Q: What does ML-r2SCAN meta-GGA give for Sc$_{2}$Pt$_{3}$La (space group P6/mmm)?
A: The interband part of Im ε(ω) at a photon energy of 1 eV is 28.

Q: What does ML-r2SCAN meta-GGA give for NiY$_{3}$B$_{7}$ (space group Cmcm)?
A: The interband part of Im ε(ω) at a photon energy of 1 eV is 22.

Task: estimate the ML-r2SCAN meta-GGA result for AlTiZr (space group P6$_{3}$/mmc).
Answer: interband part of Im ε(ω) at a photon energy of 1 eV 25

Task: estimate the ML-r2SCAN meta-GGA result for Ga$_{4}$Pd$_{3}$Sr$_{2}$Si (space group P$\bar{4}$m2).
Answer: interband part of Im ε(ω) at a photon energy of 1 eV 35